Estimated by a model fitted to DFT

Task: estimate the ML-estimated r2SCAN+rVV10 result for an Au(110) [Fm3̄m]/SrH₂(001) [Pnma] junction (remark: this method failed a lab check: work of separation).
Answer: work of separation W_sep 1.38 J/m²

Q: What does ML-estimated r2SCAN+rVV10 give for a HfTe₃(001) [P2₁/m]/Zr₃Te(100) [I4̄] junction?
A: The work of separation W_sep is 2.08 J/m².

Task: estimate the ML-estimated r2SCAN+rVV10 result for Pmn21 TaIrTe4(001) on Fm-3m ScS(100).
Answer: work of separation W_sep 0.56 J/m²

Task: estimate the ML-estimated r2SCAN+rVV10 result for P63/mcm Ti5Si3(0001) on C2/m NbSb2(10-1).
Answer: work of separation W_sep 2.34 J/m²

Task: estimate the ML-estimated r2SCAN+rVV10 result for a ZrGe₂(001) [Cmcm]/KMgF₃(100) [Pm3̄m] junction (remark: this method failed a lab check: work of separation).
Answer: work of separation W_sep 0.63 J/m²

Task: estimate the ML-estimated r2SCAN+rVV10 result for Pm-3n Mo3Ga(111) on P6/mmm YGa2(11-20).
Answer: work of separation W_sep 3.69 J/m²

Q: What does ML-estimated r2SCAN+rVV10 give for a Na(110) [Im3̄m]/MgF₂(100) [P4₂/mnm] junction (remark: this method failed a lab check: work of separation)?
A: The work of separation W_sep is 0.43 J/m².

Task: estimate the ML-estimated r2SCAN+rVV10 result for a Ni₃Sn₄(201̄) [C2/m]/ZrGe(001) [Pnma] junction.
Answer: work of separation W_sep 2.49 J/m²

Task: estimate the ML-estimated r2SCAN+rVV10 result for Be(0001) on VN(110) (rock salt structure) (remark: this method has passed no lab check, and failed one on pairs that react).
Answer: work of separation W_sep 3.07 J/m²

Task: estimate the ML-estimated r2SCAN+rVV10 result for the Pt(001)–CaTiO₃(001) interface (remark: this method failed a lab check: a work of adhesion's change between two substrates).
Answer: work of separation W_sep 1.29 J/m²

Task: estimate the ML-estimated r2SCAN+rVV10 result for Fm-3m RbF(100) on Immm RbO(001).
Answer: work of separation W_sep 0.24 J/m²

Q: What does ML-estimated r2SCAN+rVV10 give for a CuAl₂(101) [I4/mcm]/KH(100) [Fm3̄m] junction (remark: this method failed a lab check: work of separation)?
A: The work of separation W_sep is 0.69 J/m².

Q: What does ML-estimated r2SCAN+rVV10 give for the Co(0001)–Ca-terminated CaTiO₃(010) interface (remark: this method failed a lab check: a work of adhesion's change between two substrates)?
A: The work of separation W_sep is 1.17 J/m².

Task: estimate the ML-estimated r2SCAN+rVV10 result for Fm-3m SrCl2(111) on Fm-3m Na2O(111).
Answer: work of separation W_sep 0.2 J/m²

Task: estimate the ML-estimated r2SCAN+rVV10 result for P63/mmc Cr2AlC(10-10) on Cmcm ScGe(001).
Answer: work of separation W_sep 1.79 J/m²

Q: What does ML-estimated r2SCAN+rVV10 give for a Sc₃InN(111) [Pm3̄m]/Cu₃Sn(021) [Pmmn] junction?
A: The work of separation W_sep is 2.67 J/m².

Task: estimate the ML-estimated r2SCAN+rVV10 result for P42/mnm MgH2(100) on I4/m CsAgO(110).
Answer: work of separation W_sep 0.28 J/m²

Q: What does ML-estimated r2SCAN+rVV10 give for a KI(110) [Fm3̄m]/RbDyS₂(0001) [R3̄m] junction?
A: The work of separation W_sep is 0.24 J/m².

Q: What does ML-estimated r2SCAN+rVV10 give for a ZrN(100) [Fm3̄m]/Bi₂Ir₂O₇(100) [Fd3̄m] junction?
A: The work of separation W_sep is 2.81 J/m².

Q: What does ML-estimated r2SCAN+rVV10 give for the CuPd(110)–AlN(112̄0) interface (remark: this method failed its lab check)?
A: The work of separation W_sep is 2.2 J/m².

Q: What does ML-estimated r2SCAN+rVV10 give for a Pt₂Si(100) [I4/mmm]/TaN(101̄1) [P6̄m2] junction?
A: The work of separation W_sep is 4.07 J/m².

Q: What does ML-estimated r2SCAN+rVV10 give for a PdSe₂(001) [Pbca]/NaBr(110) [Fm3̄m] junction?
A: The work of separation W_sep is 0.24 J/m².

Q: What does ML-estimated r2SCAN+rVV10 give for a ScRh₃(100) [Pm3̄m]/Sr₂In₂O₅(100) [Ima2] junction (remark: this method failed a lab check: work of separation)?
A: The work of separation W_sep is 2.82 J/m².

Task: estimate the ML-estimated r2SCAN+rVV10 result for Pm-3m ZrRh3(110) on I-4 Ni3P(110).
Answer: work of separation W_sep 3.46 J/m²